Estimates, from a fitted model

Columns: ML-estimated phononic thermal conductivity [W/(m K)]; ML-estimated thermal conductivity k [W/(m K)]; ML-estimated enthalpy of formation [eV atom⁻¹]; ML-estimated linear thermal expansion coefficient [10⁻⁶/K]; ML-estimated volume per atom V₀ [Å³]
WGa3: 3.09 3.88 -0.06 10 16.3
NiSnTa: 4.68 10.8 -0.22 9 17.3
CaMg4Ag2Sb4: 1.35 1.48 -0.52 18 25
As2Ho6Zn: 2.91 3.08 -0.83 12 25
BaAg1.25Cu0.75Se2: 0.62 0.447 -1.02 17 24
Pd6Mg23Se: 1.48 28.2 -0.40 20 20
Sn4Sb2Te5Se2: 0.54 0.52 -0.29 18 30
Sn3Ti: 2.37 17.6 -0.27 16 22
Ca0.0736Ba0.8464Co4P12.04: 12.1 8.1 -0.54 9 14.7
Nd2ErBrO4: 3.68 2.52 -3.59 11 17.5
TbSn6Pt6: 1.59 15.4 -0.70 11 20
SiTe3As: 0.97 0.95 -0.11 15 29
LaZr0.042Ni0.798As2.04: 2.73 6.1 -1.06 13 21
La3Au3Bi4: 1.29 1.25 -0.88 15 27
La3SnAgTe7: 0.70 0.62 -1.23 13 32
Rb1.2Tl0.8PdF6: 0.98 1.06 -2.10 22 16.6
CsCdAs: 1.23 1.45 -0.50 24 32
V4Ag3S8: 1.62 1.07 -0.80 13 17.1
SrMg2Cr3As5: 3.35 2.52 -0.62 12 20
PrNi0.79Bi0.792P1.188: 2.64 9.1 -0.99 13 21
AlTiRu2: 15.2 34.9 -0.77 9 14.0
Ge1.01Te0.3S0.7: 1.18 0.89 -0.29 14 23
MnSi0.92Ge0.08: 7.4 6.2 -0.33 12 12.1
CeNiIn4.9Sn0.1 (P4/mmm): 2.39 30.5 -0.41 17 23
Ca9Ga3Co2Sb9P2: 1.42 1.13 -0.83 16 25
FeGa13: 2.32 26.0 -0.09 20 17.4
EuZn2Bi2: 1.92 2.30 -0.47 16 28
EuCo1.96In0.04As2: 5.2 9.6 -0.70 15 17.4
CePd4Al12: 4.24 22.6 -0.60 13 16.9
PtSeS (P-3m1): 22.2 14.8 -0.38 10 19.3
In2NbTe4: 1.10 0.78 -0.43 16 31
GeY3SbTe7: 0.70 0.65 -1.04 14 30